Compound & Space group & System & Method & Remark & Result \\
\hline
Sr3Hf2TiO9 & P-3m1, #164 & - & ML-DFT (r2SCAN) & - & direction-averaged phonon thermal conductivity of the isotopically pure crystal at 300 K from the Boltzmann transport equation with r2SCAN 4 W/mK \\
Sr4Lu4GeSe12 & P-42_1c, #114 & - & ML-r²SCAN+rVV10 & without LO-TO splitting & highest-frequency Γ mode without LO–TO splitting 261 cm⁻¹ \\
monolayer antimonene on an Au(110) electrode & - & - & ML-r²SCAN+rVV10 & - & energy per unit area to separate the interface into unrelaxed slabs 1.1 J/m^2 \\
CsIn2ZrCl6 & R3, #146 & - & ML-hybrid DFT (HSE06) & - & predicted VBM–CBM gap 2.2 eV \\
crystalline PbVC2 on amorphous ZrO2 & - & - & ML-DFT (r2SCAN) & a learned potential made the glass; this method failed a lab check & Φ_m,eff 4.2 eV \\
Fe2IrGe & P2_1, #4 & (100) surface & ML-DFT (r2SCAN) & - & ΔE_H* (r2SCAN) -0.5 eV \\
Zn0.5Cd0.5Se/In0.8125Al0.1875As on InP(001) & - & - & ML-HSE06 + spin-orbit coupling & this method failed a lab check & ΔE_v (Zn0.5Cd0.5Se relative to In0.8125Al0.1875As) -0.8 eV \\
Ca2RhP6 & P-3m1, #164 & - & ML-DFT (r2SCAN) & - & Drude plasma energy ħΩ_p 3.0 eV \\
Pd2AlO6 & P-31m & - & ML-DFT (r2SCAN) & - & predicted VBM–CBM gap 0.0 eV \\
Pd5In3/β-Ga2O3(100) contact & - & - & ML-r²SCAN with HSE06 band edges & this method failed a lab check & electron Schottky barrier 0.5 eV \\
Nb5CuRuO9 & P4/mmm, #123 & - & ML-DFT (r2SCAN) & - & average linear thermal expansivity at T = 300 K 6 ppm/°C \\
Ca7CdZn16Sb16 & C2/m, #12 & (20-1) surface & ML-DFT (r2SCAN) & - & ionization potential 4.1 eV \\